Surrogate-model predictions

surrogate DFT (r2SCAN) run on GaSb (space group F-43m), S migration by the interstitial mechanism, zinc-blende, charge +2 finished: migration barrier = 0.97 eV
ML-hybrid DFT (HSE06) run on molybdenite (molybdenum(IV) sulfide) (space group P6₃/mmc), Sc_Mo–Oᵢ (remark: shallow levels aren't counted) finished: transition level ε(−1/−2) measured from the VBM = 0.79 eV
ML-estimated hybrid DFT (HSE06) run on sapphire (aluminium oxide), Ag_Al–Cuᵢ finished: binding energy ((Ag_Al-Cuᵢ)⁻¹ formed from Ag_Al⁻² + Cuᵢ⁺¹, > 0 is attractive) = 1.32 eV
estimated hybrid DFT (HSE06) run on α-quartz SiO2 (space group P3221), Li on Si's site next to interstitial Li (remark: shallow levels aren't counted) finished: transition level ε(+1/0) measured from the VBM = 1.13 eV
estimated hybrid DFT (HSE06) run on 4H-carborundum, Bi_Si–Niᵢ finished: binding energy (Fermi energy at the conduction band edge, > 0 is attractive) = 0.35 eV
surrogate hybrid DFT (HSE06) run on 3C-gallium(III) phosphide, v_Ga–Kᵢ finished: binding energy ((v_Ga-Kᵢ)⁻² formed from v_Ga⁻³ + Kᵢ⁺¹, > 0 is attractive) = 2.01 eV
surrogate hybrid DFT (HSE06) run on sinoite (disilicon dinitride oxide), C_O–Ti_Si (remark: shallow levels aren't counted) finished: transition level ε(+1/0) measured from the VBM = 1.2 eV
ML-estimated hybrid DFT (HSE06) run on zinc-blende GaAs (space group F-43m), Br on As's site next to Ti on Ga's site (remark: shallow levels aren't counted) finished: transition level ε(+2/0) measured from the VBM = 0.96 eV
surrogate hybrid DFT (HSE06) run on wurtzite gallium(III) nitride, Agᵢ diffusion, charge state +1 finished: migration barrier = 0.83 eV
ML-predicted hybrid DFT (HSE06) run on m-zirconium oxide, N_O–Oᵢ (remark: shallow levels aren't counted) finished: transition level ε(+3/+2) measured from the VBM = 1.77 eV
ML-predicted DFT (r2SCAN) run on bcc tantalum metal, migration of the O_Ta–v_Ta pair finished: migration barrier = 1.1 eV
ML-predicted hybrid DFT (HSE06) run on diamond-cubic elemental silicon, Zrᵢ diffusion, charge state 0 finished: migration barrier = 2.31 eV
ML-estimated hybrid DFT (HSE06) run on monoclinic HfO2 (space group P21/c), F on O's site next to La on Hf's site finished: binding energy (Fermi energy at mid-gap, > 0 is attractive) = 0.56 eV
surrogate hybrid DFT (HSE06) run on cubic Y2O3 (space group Ia-3), In on Y's site next to a vacancy of O finished: binding energy ((In_Y-v_O)⁻¹ formed from In_Y⁻¹ + v_O⁰, > 0 is attractive) = 1.16 eV
ML-estimated hybrid DFT (HSE06) run on cubic Sc2O3 (space group Ia-3), Ga on O's site next to N on O's site finished: binding energy ((Ga_O-N_O)⁺² formed from Ga_O⁺³ + N_O⁻¹, > 0 is attractive) = 2.49 eV
surrogate hybrid DFT (HSE06) run on wurtzite aluminium nitride (space group P6₃mc), In_Al–Clᵢ finished: binding energy ((In_Al-Clᵢ)⁻¹ formed from In_Al⁰ + Clᵢ⁻¹, > 0 is attractive) = 0.31 eV
ML-estimated hybrid DFT (HSE06) run on hexagonal boron nitride, B_N–Sc_B (remark: shallow levels aren't counted) finished: transition level ε(−1/−2) measured down from the CBM = 1.15 eV
estimated hybrid DFT (HSE06) run on ordered Hf₀.₅Zr₀.₅O₂ (space group Pc), Cd_Hf–La_Zr, chemically ordered alloy finished: binding energy (Fermi level at the host's own trapped hole's level, > 0 is attractive) = 0.65 eV
ML-estimated hybrid DFT (HSE06) run on 2H-tungsten(IV) selenide, Al_W–Mg_W finished: binding energy (neutral pair from neutral constituents, > 0 is attractive) = 1.01 eV
ML-hybrid DFT (HSE06) run on β-gallia, Hf_Ga–Na_Ga (remark: shallow levels aren't counted) finished: transition level ε(+1/0) measured from the VBM = 0.76 eV
estimated hybrid DFT (HSE06) run on beta-trisilicon tetranitride, Sn_Si–v_N (remark: shallow levels aren't counted) finished: transition level ε(+1/0) measured from the VBM = 2.56 eV
surrogate hybrid DFT (HSE06) run on alpha-SnO (space group P4/nmm), La on Sn's site next to interstitial H (remark: shallow levels aren't counted) finished: transition level ε(+2/0) measured from the VBM = 0.12 eV
ML-DFT (r2SCAN) run on bixbyite indium sesquioxide, migration of the Li_In–v_In pair, charge state -5 finished: migration barrier = 1.54 eV
surrogate hybrid DFT (HSE06) run on diamond-cubic Ge (space group Fd-3m), Ba on Ge's site next to Si on Ge's site (remark: shallow levels aren't counted) finished: transition level ε(−1/−2) measured down from the CBM = 0.03 eV